Surrogate-model predictions for known or invented materials (not first-principles results).

ML-r2SCAN+rVV10 run on tetragonal GaSiTe4 (I-4) finished: shear elastic modulus = 11 GPa
ML-r²SCAN run on orthorhombic Er2AlTe (Cmcm) finished: shear elastic modulus = 41 GPa